Learned estimates of DFT results for known or invented materials (not first-principles results)

ML-r2SCAN predicts that a (110)-oriented Au3Sc surface (I4/mmm, #139) has an E_ads(O) from r2SCAN of -0.23 eV.
an ML model of the study of adsorption in HSE06+D4 (starting from r2SCAN's structures) predicts that the (011) surface of CuPtSi2 (P21/m) has an OH adsorption energy (HSE06+D4) of -1.30 eV.
ML-RPBE predicts that a (021)-oriented Al3Cu2FeZrHf2 surface (Amm2, #38) has a N adsorption energy (RPBE) of -2.10 eV.
ML-RPBE predicts that a (0001)-oriented GaMg3Na surface (P6/mmm, #191) has a H adsorption energy (RPBE) of -0.01 eV.
ML-r2SCAN gives a (001)-oriented Ta2Ge surface (I41/amd, #141) an E_ads(C) from r2SCAN of 0.51 eV.
ML-RPBE predicts that a (103)-oriented Al5Cu2Mg surface (Immm, #71) has a Cl adsorption energy (RPBE) of -1.41 eV.
an ML model of the study of adsorption in HSE06 (starting from r2SCAN's structures) gives a (100)-oriented Au3Fe2 surface (Fdd2, #43) a ΔE_S* (HSE06) of -1.18 eV.
ML-RPBE predicts that a (011)-oriented SnBa2Te5 surface (Pnma, #62) has an O adsorption energy (RPBE) of 1.03 eV.
ML-RPBE predicts that a (100)-oriented Bi4Pb3Pd3 surface (Cmcm, #63) has a S adsorption energy (RPBE) of -0.13 eV.
ML-RPBE gives a (110)-oriented CoPd2Si surface (F-43m, #216) a H adsorption energy (RPBE) of -0.30 eV.
an ML model of the study of adsorption in HSE06 (starting from r2SCAN's structures) gives a (110)-oriented chalcopyrite MgGeAs2 surface an E_ads of CO (HSE06) of -0.52 eV.
ML-r2SCAN predicts that a (0001)-oriented C7N2 surface (P-3m1, #164) has a NH2 adsorption energy using the regularized-restored SCAN (r²SCAN) functional of 1.14 eV.
ML-RPBE predicts that a (100)-oriented BiSnMg4 surface (C2/c, #15) has a H adsorption energy (RPBE) of -0.12 eV.
ML-r2SCAN gives a (102)-oriented V2ZrBaO8 surface (P21, #4) an OH adsorption energy using the regularized-restored SCAN (r²SCAN) functional of 1.51 eV.
ML-RPBE predicts that a (101)-oriented GaInAl2Ac2 surface (Pnma, #62) has an energy of adsorption of CO (GGA-RPBE) of -1.00 eV.
ML-RPBE gives the (001) surface of La2CoRuP2 (P-4m2) a H adsorption energy (RPBE) of -0.23 eV.